Machine-learning estimates, not calculations

[ML-r2SCAN+rVV10] InS(100) [Pnnm] covered by Ti₃AlC(100) [Pm3̄m] (remark: this method failed a lab check: work of separation): work of separation = 2.46 J/m²
[ML-r2SCAN+rVV10] Pm-3m FeNi3(110) on I4/mmm Y2BiO2(101): work of separation = 1.74 J/m²
[ML-r2SCAN+rVV10] SrAg₅(112̄1) [P6/mmm] covered by TiIr₃(111) [Pm3̄m]: work of separation = 2.73 J/m²
[ML-r2SCAN+rVV10] Sr₃SiO(010) [Pnma] covered by InTaO₄(010) [P2/c]: work of separation = 1.58 J/m²
[ML-r2SCAN+rVV10] P63/mmc Tl(10-10) on P4/nmm InBi(001): work of separation = 0.6 J/m²
[ML-r2SCAN+rVV10] Fm-3m Au(100) on Pnma PdSi(011): work of separation = 2.49 J/m²
[ML-r2SCAN+rVV10] Fe(100) [Im3̄m] covered by ErMg(100) [Pm3̄m]: work of separation = 2.93 J/m²
[ML-r2SCAN+rVV10] RuB₂(001) [Pmmn] covered by TiN(100) [Fm3̄m]: work of separation = 3.29 J/m²
[ML-r2SCAN+rVV10] Sr₂Ta₂O₇(010) [Cmcm] covered by Ta₂C(011̄1) [P3̄m1] (remark: this method failed a lab check: work of separation): work of separation = 1.29 J/m²
[ML-r2SCAN+rVV10] Bi₂Se₃(0001) [R3̄m] covered by Hf₃AlN(001) [Cmcm] (remark: this method failed a lab check: work of separation): work of separation = 2.07 J/m²
[ML-r2SCAN+rVV10] FeAs₂(010) [Pnnm] covered by W(110) [Pm3̄n] (remark: this method failed a lab check: work of separation): work of separation = 3.66 J/m²
[ML-r2SCAN+rVV10] I4/mcm Mo2B(211) on Fm-3m NdSb(100): work of separation = 2.2 J/m²